* SrZr0.75Ti0.25O3/PbHfO3 on PrScO3(001): an ML model of a dielectric-dependent hybrid + spin-orbit coupling (remark: this method failed a lab check) conduction band discontinuity ΔE_c (positive if higher in the second layer) -0.3 eV
* YInO3/NaSbO3 heterojunction, pseudomorphic on BaTiO3(001): an ML model of a dielectric-dependent hybrid + spin-orbit coupling (remark: this method failed a lab check) conduction band discontinuity ΔE_c (positive if higher in the second layer) -2.8 eV
* β-Al1.25In0.5Ga0.25O3/β-Al0.75In0.5Ga0.75O3 heterojunction, pseudomorphic on β-Ga2O3(001): an ML model of a dielectric-dependent hybrid + spin-orbit coupling (remark: this method failed a lab check) conduction band discontinuity ΔE_c (positive if higher in the second layer) -0.4 eV
* β-Al0.5Ga1.5O3/β-Al0.75In0.5Ga0.75O3 heterojunction, pseudomorphic on β-Al0.25Ga1.75O3(−201): an ML model of a dielectric-dependent hybrid + spin-orbit coupling (remark: this method failed a lab check) conduction band discontinuity ΔE_c (positive if higher in the second layer) -0.2 eV
* PbHf0.25Ti0.75O3/PbSiO3 heterojunction, pseudomorphic on NaNbO3(001): an ML model of a dielectric-dependent hybrid + spin-orbit coupling (remark: this method failed a lab check) conduction band discontinuity ΔE_c (positive if higher in the second layer) -1.3 eV
* SrZrO3/Sr0.5Ca0.5Sn0.25Ti0.75O3 heterojunction, pseudomorphic on SrTiO3(001): an ML model of a dielectric-dependent hybrid + spin-orbit coupling (remark: this method failed a lab check) conduction band discontinuity ΔE_c (positive if higher in the second layer) -1.6 eV
* PbZr0.5Hf0.5O3/CaTiO3 on KTaO3(001): an ML model of a dielectric-dependent hybrid + spin-orbit coupling (remark: this method failed a lab check) conduction band discontinuity ΔE_c (positive if higher in the second layer) -0.1 eV
* β-Al1.25Ga0.75O3/β-Al1.5In0.5O3 heterojunction, pseudomorphic on β-In0.5Ga1.5O3(010): an ML model of a dielectric-dependent hybrid + spin-orbit coupling (remark: this method failed a lab check) conduction band discontinuity ΔE_c (positive if higher in the second layer) -0.3 eV
* La0.5Y0.5LuO3/Ca0.5Pb0.5SnO3 heterojunction, pseudomorphic on KTaO3(001): an ML model of a dielectric-dependent hybrid + spin-orbit coupling (remark: this method failed a lab check) conduction band discontinuity ΔE_c (positive if higher in the second layer) -3.0 eV
* Sr0.5Pb0.5Zr0.25Sn0.75O3/Sr0.5Pb0.5HfO3 heterojunction, pseudomorphic on BaHf0.75Sn0.25O3(001): an ML model of a dielectric-dependent hybrid + spin-orbit coupling (remark: this method failed a lab check) conduction band discontinuity ΔE_c (positive if higher in the second layer) 0.5 eV
* β-AlIn0.25Ga0.75O3/β-Al1.5Ga0.5O3 heterojunction, pseudomorphic on β-Ga2O3(010): an ML model of a dielectric-dependent hybrid + spin-orbit coupling (remark: this method failed a lab check) conduction band discontinuity ΔE_c (positive if higher in the second layer) 0.8 eV
* PbSn0.75Ti0.25O3/AgTa0.25Nb0.75O3 heterojunction, pseudomorphic on K0.5Na0.5NbO3(001): an ML model of a dielectric-dependent hybrid + spin-orbit coupling (remark: this method failed a lab check) conduction band discontinuity ΔE_c (positive if higher in the second layer) -0.9 eV
* β-Al1.5In0.25Ga0.25O3/β-Al1.25In0.25Ga0.5O3 heterojunction, pseudomorphic on β-Al0.75In0.5Ga0.75O3(001): an ML model of a dielectric-dependent hybrid + spin-orbit coupling (remark: this method failed a lab check) conduction band discontinuity ΔE_c (positive if higher in the second layer) -0.2 eV
* BiScO3/La0.5Bi0.5LuO3 heterojunction, pseudomorphic on PrScO3(001): an ML model of a dielectric-dependent hybrid + spin-orbit coupling (remark: this method failed a lab check) conduction band discontinuity ΔE_c (positive if higher in the second layer) 0.6 eV
* PbSnO3/BiScO3 heterojunction, pseudomorphic on SrSnO3(001): an ML model of a dielectric-dependent hybrid + spin-orbit coupling (remark: this method failed a lab check) conduction band discontinuity ΔE_c (positive if higher in the second layer) 0.6 eV
* Na0.5Ag0.5SbO3/LaGaO3 on AgNbO3(001): an ML model of a dielectric-dependent hybrid + spin-orbit coupling (remark: this method failed a lab check) conduction band discontinuity ΔE_c (positive if higher in the second layer) 3.6 eV
* Ba0.5Ca0.5HfO3/SrSnO3 heterojunction, pseudomorphic on K0.5Na0.5TaO3(001): an ML model of a dielectric-dependent hybrid + spin-orbit coupling (remark: this method failed a lab check) conduction band discontinuity ΔE_c (positive if higher in the second layer) -1.7 eV
* β-Al0.25In0.25Ga1.5O3/β-Al2O3 heterojunction, pseudomorphic on β-Ga2O3(−201): an ML model of a dielectric-dependent hybrid + spin-orbit coupling (remark: this method failed a lab check) conduction band discontinuity ΔE_c (positive if higher in the second layer) 1.6 eV
* YScO3/BaTiO3 heterojunction, pseudomorphic on PbHfO3(001): an ML model of a dielectric-dependent hybrid + spin-orbit coupling (remark: this method failed a lab check) conduction band discontinuity ΔE_c (positive if higher in the second layer) -2.9 eV
* β-Al1.25In0.25Ga0.5O3/β-Al0.75Ga1.25O3 on β-Al0.75In0.25GaO3(−201): an ML model of a dielectric-dependent hybrid + spin-orbit coupling (remark: this method failed a lab check) conduction band discontinuity ΔE_c (positive if higher in the second layer) -0.2 eV
* PbZr0.75Hf0.25O3/SrZrO3 on SrZrO3(001): an ML model of a dielectric-dependent hybrid + spin-orbit coupling (remark: this method failed a lab check) conduction band discontinuity ΔE_c (positive if higher in the second layer) 1.3 eV
* BiGaO3/AgSbO3 heterojunction, pseudomorphic on K0.5Ag0.5TaO3(001): an ML model of a dielectric-dependent hybrid + spin-orbit coupling (remark: this method failed a lab check) conduction band discontinuity ΔE_c (positive if higher in the second layer) -2.4 eV
* β-Al0.75Ga1.25O3/β-Al0.25In0.25Ga1.5O3 heterojunction, pseudomorphic on β-AlIn0.5Ga0.5O3(010): an ML model of a dielectric-dependent hybrid + spin-orbit coupling (remark: this method failed a lab check) conduction band discontinuity ΔE_c (positive if higher in the second layer) -0.7 eV
* AgNbO3/YInO3 heterojunction, pseudomorphic on PbHfO3(001): an ML model of a dielectric-dependent hybrid + spin-orbit coupling (remark: this method failed a lab check) conduction band discontinuity ΔE_c (positive if higher in the second layer) 1.7 eV